Machine-learning estimates for materials that may not exist.

BaBiO(BO₃) (P2₁/c, monoclinic) was studied in ML-hybrid DFT (HSE06), where its electronic dielectric constant equals 3.7. Al3BiTe4Se5 (P-3m1) was studied in ML-DFT (r2SCAN), where its r2SCAN-calculated ε_inf equals 9.